Output of a DFT surrogate for real and hypothetical materials

With an ML model of a dielectric-dependent hybrid with spin–orbit coupling, we obtain for Ba0.5Sr0.5ZrO3/BaHf0.5Sn0.5O3 on YScO3(001) (remark: this method failed a lab check) a conduction band offset ΔE_c (positive if lower in Ba₀.₅Sr₀.₅ZrO₃) of 1.23 eV.
Calculations on the PbGe₀.₅Zr₀.₅O₃/AgSb₀.₅Ta₀.₅O₃ heterojunction, (001) orientation, at the in-plane lattice constant of La₀.₅Bi₀.₅AlO₃ with an ML model of a dielectric-dependent hybrid with spin–orbit coupling (remark: this method failed a lab check) yield a conduction band offset ΔE_c (positive if lower in PbZr₀.₅Ge₀.₅O₃) of 0.16 eV.
With an ML model of a dielectric-dependent hybrid with spin–orbit coupling, we obtain for KNbO3/PbZrO3 on KTaO3(001) (remark: this method failed a lab check) a conduction band offset ΔE_c (positive if lower in KNbO₃) of 1.01 eV.
Calculations on the lead titanate/Sr₀.₅Pb₀.₅Hf₀.₅Ti₀.₅O₃ heterojunction, (001) orientation, at the in-plane lattice constant of Sr₀.₅Ca₀.₅Zr₀.₅Ti₀.₅O₃ with an ML model of a dielectric-dependent hybrid with spin–orbit coupling (remark: this method failed a lab check) yield a conduction band offset ΔE_c (positive if lower in PbTiO₃) of 0.87 eV.
With an ML model of a dielectric-dependent hybrid with spin–orbit coupling, we obtain for the sodium antimonate/PbGe₀.₂₅Ti₀.₇₅O₃ heterojunction, (001) orientation, at the in-plane lattice constant of CaZr₀.₅Ge₀.₅O₃ (remark: this method failed a lab check) a conduction band offset ΔE_c (positive if lower in NaSbO₃) of 0.98 eV.
Calculations on the BiGaO₃/lead metastannate heterojunction, (001) orientation, at the in-plane lattice constant of CaTiO₃ with an ML model of a dielectric-dependent hybrid with spin–orbit coupling (remark: this method failed a lab check) yield a conduction band offset ΔE_c (positive if lower in BiGaO₃) of -0.48 eV.
Calculations on K0.5Na0.5Ta0.75Nb0.25O3/LaSc0.5Lu0.5O3 on KTaO3(001) with an ML model of a dielectric-dependent hybrid with spin–orbit coupling (remark: this method failed a lab check) yield a conduction band offset ΔE_c (positive if lower in K₀.₅Na₀.₅Ta₀.₇₅Nb₀.₂₅O₃) of 3.17 eV.
Calculations on the β-Al₀.₂₅In₀.₅Ga₁.₂₅O₃/β-Ga₁.₇₅In₀.₂₅O₃ heterojunction, (001) orientation, at the in-plane lattice constant of β-Ga₂O₃ with an ML model of a dielectric-dependent hybrid with spin–orbit coupling (remark: this method failed a lab check) yield a conduction band offset ΔE_c (positive if lower in β-Al₀.₂₅In₀.₅Ga₁.₂₅O₃) of 0.04 eV.
With an ML model of a dielectric-dependent hybrid with spin–orbit coupling, we obtain for the La₀.₅Y₀.₅GaO₃/Pb₀.₅Ba₀.₅HfO₃ heterojunction, (001) orientation, at the in-plane lattice constant of SrTiO₃ (remark: this method failed a lab check) a conduction band offset ΔE_c (positive if lower in Y₀.₅La₀.₅GaO₃) of -1.42 eV.
Calculations on the SrTi₀.₂₅Sn₀.₇₅O₃/BiAlO₃ heterojunction, (001) orientation, at the in-plane lattice constant of KTaO₃ with an ML model of a dielectric-dependent hybrid with spin–orbit coupling (remark: this method failed a lab check) yield a conduction band offset ΔE_c (positive if lower in SrSn₀.₇₅Ti₀.₂₅O₃) of -1.55 eV.
With an ML model of a dielectric-dependent hybrid with spin–orbit coupling, we obtain for SrSn0.75Ge0.25O3/YSc0.5Lu0.5O3 on NaSbO3(001) (remark: this method failed a lab check) a conduction band offset ΔE_c (positive if lower in SrSn₀.₇₅Ge₀.₂₅O₃) of 3.20 eV.
Calculations on the lead titanate/lead metastannate heterojunction, (001) orientation, at the in-plane lattice constant of SrHfO₃ with an ML model of a dielectric-dependent hybrid with spin–orbit coupling (remark: this method failed a lab check) yield a conduction band offset ΔE_c (positive if lower in PbTiO₃) of 0.24 eV.
With an ML model of a dielectric-dependent hybrid with spin–orbit coupling, we obtain for La0.5Bi0.5Lu0.5Y0.5O3/BaHf0.75Sn0.25O3 on LaScO3(001) (remark: this method failed a lab check) a conduction band offset ΔE_c (positive if lower in La₀.₅Bi₀.₅Lu₀.₅Y₀.₅O₃) of 0.81 eV.
Calculations on the β-Ga₁.₂₅Al₀.₇₅O₃/β-AlGaO₃ heterojunction, (010) orientation, at the in-plane lattice constant of β-Al₀.₂₅Ga₁.₇₅O₃ with an ML model of a dielectric-dependent hybrid with spin–orbit coupling (remark: this method failed a lab check) yield a conduction band offset ΔE_c (positive if lower in β-Al₀.₇₅Ga₁.₂₅O₃) of 0.31 eV.
With an ML model of a dielectric-dependent hybrid with spin–orbit coupling, we obtain for the β-In₀.₅Al₁.₅O₃/β-Ga₂O₃ heterojunction, (2̄01) orientation, at the in-plane lattice constant of β-Al₁.₅Ga₀.₅O₃ (remark: this method failed a lab check) a conduction band offset ΔE_c (positive if lower in β-Al₁.₅In₀.₅O₃) of -0.91 eV.
Calculations on the β-Ga₁.₅In₀.₅O₃/β-AlGaO₃ heterojunction, (010) orientation, at the in-plane lattice constant of β-Al₀.₅In₀.₅GaO₃ with an ML model of a dielectric-dependent hybrid with spin–orbit coupling (remark: this method failed a lab check) yield a conduction band offset ΔE_c (positive if lower in β-In₀.₅Ga₁.₅O₃) of 1.35 eV.
Calculations on the lead metagermanate/AgNb₀.₇₅Ta₀.₂₅O₃ heterojunction, (001) orientation, at the in-plane lattice constant of BaHf₀.₇₅Ge₀.₂₅O₃ with an ML model of a dielectric-dependent hybrid with spin–orbit coupling (remark: this method failed a lab check) yield a conduction band offset ΔE_c (positive if lower in PbGeO₃) of 1.28 eV.
Calculations on the SrTi₀.₂₅Sn₀.₇₅O₃/BiAlO₃ heterojunction, (001) orientation, at the in-plane lattice constant of SrSn₀.₇₅Ti₀.₂₅O₃ with an ML model of a dielectric-dependent hybrid with spin–orbit coupling (remark: this method failed a lab check) yield a conduction band offset ΔE_c (positive if lower in SrSn₀.₇₅Ti₀.₂₅O₃) of -1.48 eV.
Calculations on the β-Al₁.₅In₀.₂₅Ga₀.₂₅O₃/β-Ga₀.₇₅Al₁.₂₅O₃ heterojunction, (010) orientation, at the in-plane lattice constant of β-Al₀.₂₅Ga₁.₇₅O₃ with an ML model of a dielectric-dependent hybrid with spin–orbit coupling (remark: this method failed a lab check) yield a conduction band offset ΔE_c (positive if lower in β-Al₁.₅In₀.₂₅Ga₀.₂₅O₃) of 0.35 eV.
Calculations on Sr0.5Pb0.5TiO3/LaScO3 on SrTiO3(001) with an ML model of a dielectric-dependent hybrid with spin–orbit coupling (remark: this method failed a lab check) yield a conduction band offset ΔE_c (positive if lower in Sr₀.₅Pb₀.₅TiO₃) of 2.64 eV.
Calculations on the Ag₀.₅K₀.₅NbO₃/Ba₀.₅Sr₀.₅Zr₀.₂₅Ti₀.₇₅O₃ heterojunction, (001) orientation, at the in-plane lattice constant of PbHfO₃ with an ML model of a dielectric-dependent hybrid with spin–orbit coupling (remark: this method failed a lab check) yield a conduction band offset ΔE_c (positive if lower in K₀.₅Ag₀.₅NbO₃) of 0.42 eV.
Calculations on SrHfO3/K0.5Ag0.5TaO3 on SrZr0.5Sn0.5O3(001) with an ML model of a dielectric-dependent hybrid with spin–orbit coupling (remark: this method failed a lab check) yield a conduction band offset ΔE_c (positive if lower in SrHfO₃) of -2.23 eV.
Calculations on the BaGe₀.₇₅Hf₀.₂₅O₃/KSb₀.₅Ta₀.₅O₃ heterojunction, (001) orientation, at the in-plane lattice constant of NdScO₃ with an ML model of a dielectric-dependent hybrid with spin–orbit coupling (remark: this method failed a lab check) yield a conduction band offset ΔE_c (positive if lower in BaHf₀.₂₅Ge₀.₇₅O₃) of 0.88 eV.
With an ML model of a dielectric-dependent hybrid with spin–orbit coupling, we obtain for the β-Al₀.₅In₀.₂₅Ga₁.₂₅O₃/β-Ga₀.₇₅Al₁.₂₅O₃ heterojunction, (010) orientation, at the in-plane lattice constant of β-Al₀.₂₅Ga₁.₇₅O₃ (remark: this method failed a lab check) a conduction band offset ΔE_c (positive if lower in β-Al₀.₅In₀.₂₅Ga₁.₂₅O₃) of 1.10 eV.